Learned estimates of DFT results for possibly hypothetical materials (not calculations).

formula & symmetry & functional & h⁺ polaron binding energy [meV] \\
\hline
orthorhombic HfScTlSe₄ & #62 & ML-r2SCAN+rVV10 and r2SCAN & 30 \\
monoclinic YGeO₃ & #12 & ML-r2SCAN & 239 \\
triclinic Co₂Cd₂NbTaCa₂O₁₂ & #1 & ML-r2SCAN+U & 229 \\
triclinic Bi₆Sr₂Te₇SeO₃ & #2 & ML-r2SCAN+rVV10 and r2SCAN & 18.0 \\
trigonal Pd₃P₂S₈ & #164 & ML-r2SCAN+rVV10 and r2SCAN & 18.8 \\
hexagonal ScHS & #194 & ML-r2SCAN+rVV10 and r2SCAN & 27.0 \\
RuSe2 & Pnnm & ML-r2SCAN & 7.6 \\
orthorhombic ErOF & #62 & ML-r2SCAN & 358 \\
cubic AlYSe₃ & #229 & ML-r2SCAN+rVV10 and r2SCAN & 46 \\
hexagonal CdMgCa₂O₄ & #193 & ML-r2SCAN & 259 \\
MgZnS2 & Pna21 & ML-r2SCAN & 86 \\
Sr4TeS3 & Pm & ML-r2SCAN+rVV10 and r2SCAN & 72 \\
monoclinic NpBiK₂S₄ & #10 & ML-r2SCAN+rVV10 and r2SCAN & 125 \\
tetragonal Cs₅Te₃ & #87 & ML-r2SCAN+rVV10 and r2SCAN & 61 \\
monoclinic C₁₅H₁₀CdO₆ & #13 & ML-r2SCAN+rVV10 and r2SCAN & 152 \\
tetragonal MnZn₂MgS₄ & #121 & ML-r2SCAN+rVV10 and r2SCAN & 63 \\